Estimates, from a fitted model

Columns: ML-estimated Debye temperature [kelvin]; ML-estimated volume per atom [Å³]
EuCr$_2$P$_2$: 324 17.17
MgCa2In: 258 30.1
LaTaGeO6 [P312]: 420 13.19
Cu$_{0.3}$Nb$_{0.37}$Ta$_{0.63}$S$_2$: 298 17.85
Ba$_{0.42}$Ni$_4$Sb$_{9.1}$Sn$_{2.9}$: 255 23.1
Zr$_2$Tl$_2$Sn$_2$Pd$_5$: 224 18.43
MgPd$_3$Sn$_2$: 238 17.23
TaSe$_{1.8}$Te$_{0.2}$ [R3m, rhombohedral]: 193 22.3
FeGa$_{2.87}$Al$_{0.13}$ [P4$_2$/mnm, tetragonal]: 409 16.01
Fe$_2$Sb: 257 15.37
Fe0.22Ni0.78: 453 11.12
CeK$_4$As$_2$: 176 35.8
TiAlGaCoNi: 426 13.39
MgFe$_{21}$Co$_3$C$_{10}$: 490 9.91
TaBe12 [I4/mmm]: 846 8.69
Cu$_{2.84}$Ag$_{0.16}$InSe$_4$: 213 22.5
Ga$_5$Sn: 220 20.2
Cr$_3$Si$_7$: 801 12.13
GeISe$_3$ [P2$_1$/c, monoclinic]: 149 30.3
MgV2Al20: 457 16.59
Y$_4$Ge$_2$S$_3$O$_7$ [I4$_1$/amd, tetragonal]: 424 15.12
MoZrWC$_3$ [Fm$\bar{3}$m, cubic]: 588 11.07
Sm$_2$Ni$_{12}$O$_7$: 372 11.41
TiNi$_2$Bi: 220 15.33